Estimates from a network trained on simulations for materials that may not exist

| crystal | space group | method | remark | result |
|---|---|---|---|---|
| La2CaS4 | I-42d | ML-HSE06 hybrid DFT | - | estimated E_gap 3.08 eV |
| Fm-3m Co2MnAl(100)/R-3m Bi2Te3(0001) junction | - | ML-r2SCAN+rVV10 | this method failed a lab check | W_sep 1.92 J m-2 |
| FeCuGa | Cmcm | ML-r2SCAN meta-GGA | - | estimated E_gap 0.00 eV |
| Pbcn W2C(010)/P-1 Ca2V2O7(001) junction | - | ML-r2SCAN+rVV10 | this method failed a lab check | W_sep 2.25 J m-2 |
| Imma Zn2SnO4(001) [spinel (100)]/P63mc AlN(11-20) junction | - | ML-r2SCAN+rVV10 with HSE06 band edges | - | band offset VBM(Zn2SnO4) − VBM(AlN) -0.56 eV |
| Fm-3m KF(100)/P2/c ScNbO4(110) junction | - | ML-r2SCAN+rVV10 with HSE06 band edges | - | band offset VBM(KF) − VBM(ScNbO4) -1.89 eV |
| amorphous Fe70Co16B14 | - | ML-r2SCAN meta-GGA | a learned potential made the glass | formation energy per atom 0.05 eV/atom |
| Sr3P3O10Cl | Pnma | ML-r2SCAN meta-GGA | - | electron effective mass m* 0.50 m0 |